Crystal, Symmetry, Case, Method, Remark, Result
Zn6SnGe, Pmm2, (001) surface, ML-RPBE, -, adsorption energy of atomic oxygen at the GGA-RPBE level 0.60 eV
Mn2Ga4Co, P4/mmm, -, ML-r²SCAN, -, estimated VBM–CBM gap 0.00 eV
(1-11)-oriented Pb7InZr8O24 surface, P1, -, ML-r²SCAN, -, surface energy 1.00 J m⁻²
CaPdP2O7, Imma, native Pd interstitial, ML-r2SCAN with HSE06 band edges, further charges may be stable, E(+1/0) - E_VBM 0.99 eV
MgCdO2, Cm, T = 300 K, ML-r²SCAN, -, lattice thermal conductivity κl in the absence of isotopic disorder 16.0 W/mK
YTlZn3In2S9, P1, "neutral Tl vacancy, μ_Tl at the Tl-rich limit", ML-r2SCAN+rVV10, -, formation energy 3.25 eV
(211)-oriented La3PbCa surface, Pm-3m, -, ML-r²SCAN, -, WF 2.81 eV
KOH·H2O, Cmc21, -, ML-r²SCAN, -, conduction-band effective mass 0.48 m_e